# Estimates from a network trained on simulations (not calculations)

At the ML-r²SCAN level, a crystalline Hf3MoC4 gate electrode on a-ZrO2 (remark: a learned potential made the glass; this method failed a lab check) shows an effective gate work function φm,eff of 4.0 eV.

At the ML-r²SCAN level, a largely disordered Sr3Ni gate electrode on a-Al2O3, with 7 O/nm² at the interface (remark: a learned potential made the glass; this method failed a lab check) shows an effective gate work function φm,eff of 3.1 eV.

According to ML-r²SCAN, a crystalline HfAlN2 gate electrode on a-Al2O3 (remark: a learned potential made the glass; this method failed a lab check) has an effective gate work function φm,eff of 3.4 eV.

At the ML-r²SCAN level, a Ta3Pt gate electrode on a-HfO2 (remark: a learned potential made the glass; this method failed a lab check) shows an effective gate work function φm,eff of 3.8 eV.

At the ML-r²SCAN level, a crystalline Zr3TaN4 gate electrode on a-HfO2, with 2 O/nm² at the interface (remark: a learned potential made the glass; this method failed a lab check) shows an effective gate work function φm,eff of 3.9 eV.

At the ML-r²SCAN level, a Pt3Y gate electrode on a-ZrO2 (remark: a learned potential made the glass; this method failed a lab check) shows an effective gate work function φm,eff of 4.4 eV.

According to ML-r²SCAN, an AgZr gate electrode on a-HfO2, with 2 O/nm² at the interface (remark: a learned potential made the glass; this method failed a lab check) has an effective gate work function φm,eff of 3.7 eV.

According to ML-r²SCAN, a Sc3Au gate electrode on a-SiO2 (remark: a learned potential made the glass; this method failed a lab check) has an effective gate work function φm,eff of 3.4 eV.

According to ML-r²SCAN, crystalline Ta3V on amorphous ZrO2 with 4.5 O/nm² between them (remark: a learned potential made the glass; this method failed a lab check) has an effective gate work function φm,eff of 3.8 eV.

At the ML-r²SCAN level, a TiZn gate electrode on a-HfO2 (remark: a learned potential made the glass; this method failed a lab check) shows an effective gate work function φm,eff of 3.7 eV.

According to ML-r²SCAN, a crystalline Hf3YN4 gate electrode on a-HfO2 (remark: a learned potential made the glass; this method failed a lab check) has an effective gate work function φm,eff of 3.4 eV.

According to ML-r²SCAN, crystalline HfW on amorphous HfO2 with 2 O/nm² between them (remark: a learned potential made the glass; this method failed a lab check) has an effective gate work function φm,eff of 3.7 eV.

According to ML-r²SCAN, an IrRh gate electrode on a-SiO2 (remark: a learned potential made the glass; this method failed a lab check) has an effective gate work function φm,eff of 4.7 eV.

According to ML-r²SCAN, an In3La gate electrode on a-SiO2 (remark: a learned potential made the glass; this method failed a lab check) has an effective gate work function φm,eff of 3.5 eV.

At the ML-r²SCAN level, a crystalline Pb3Zr gate electrode on a-Al2O3 (remark: a learned potential made the glass; this method failed a lab check) shows an effective gate work function φm,eff of 3.9 eV.

At the ML-r²SCAN level, a ReMo3 gate electrode on a-HfO2 (remark: a learned potential made the glass; this method failed a lab check) shows an effective gate work function φm,eff of 3.9 eV.